Output of a DFT surrogate for real and hypothetical materials (not calculations)

With ML-r2SCAN, we obtain for AuCrSe4 in P2/m a Debye temperature from the mean phonon frequency of 298 K.
Calculations on SrMg2Te6Pt9Se9 in Cmcm with ML-r2SCAN+rVV10 yield a Debye temperature from the mean phonon frequency of 281 K.
Calculations on LiNaSe in Pnma with ML-r2SCAN+rVV10 yield a Debye temperature from the mean phonon frequency of 377 K.
With ML-r2SCAN, we obtain for Ta2NbCr3Sb in P3m1 a Debye temperature from the mean phonon frequency of 353 K.
Calculations on Y3AlZnS7 in C2/m with ML-r2SCAN yield a Debye temperature from the mean phonon frequency of 406 K.
Calculations on Ba3MgCo2O9 in P-3 with ML-r2SCAN yield a Debye temperature from the mean phonon frequency of 582 K.
Calculations on Ta6Sb in C2/c with ML-r2SCAN yield a Debye temperature from the mean phonon frequency of 257 K.
Calculations on MnNi7OF13 in P2/c with ML-r2SCAN+U yield a Debye temperature from the mean phonon frequency of 535 K.